Neural-network predictions for possibly hypothetical materials (not calculations)

Calculations on a film of cubic Ir(110) on hexagonal SrTa4O11(11-20) with ML-r2SCAN+rVV10 with HSE06 band edges (remark: this method failed a lab check) yield a barrier height Φ_Bn of 1.84 eV.
With ML-r2SCAN, we obtain for tetragonal Gd2MoO6 (I41/acd) a total (electronic + ionic) dielectric constant of 15.6.